Compound & Symmetry & Theory & Predicted E_gap [eV] \\
\hline
trigonal Ta4CoTeRhPb4O20 & P-31c & ML-HSE06 & 2.78 \\
Al7O2F17 & Cc & ML-HSE06 & 7.29 \\